compound & space group & system & theory & percentage contribution of four-phonon processes to the scattering of heat-carrying phonons \\
\hline
monoclinic Mn$_2$VCrO$_6$ & P2$_1$/c, #14 & temperature: 300 K & ML-r2SCAN+U & 11.8 \\
Pb3GeTe3S & R3m & at 300 K & ML-r2SCAN+rVV10 & 16.4 \\
BaCaMgSb2 & Cmc21 & at 300 K & ML-r2SCAN+rVV10 & 8.3 \\
rhombohedral MnZr(BO$_3$)$_2$ & R$\bar{3}$, #148 & temperature: 300 K & ML-r2SCAN+U & 6.1 \\